Approximate values from a learned model for materials that may not exist (not calculations)

Compound, Symmetry, Theory, Maximum polar-mode LO frequency ωLO [1/cm]
PtMgSrH₄, P2₁3, ML-r2SCAN, 1765
Ca3PbSe4, Pm-3m, ML-r2SCAN+rVV10 and r2SCAN, 230
AlSeF, R-3m, ML-r2SCAN, 659
Gd4N2S3, C2/m, ML-r2SCAN, 655
Mo₂ScNaO₈, P1, ML-r2SCAN, 996
Ag₂BaSiF₈, P2/m, ML-r2SCAN, 791
Zn₃CdS₄, I-42m, ML-r2SCAN+rVV10 and r2SCAN, 343
Sr₃GeO, Imma, ML-r2SCAN and r2SCAN+rVV10, 363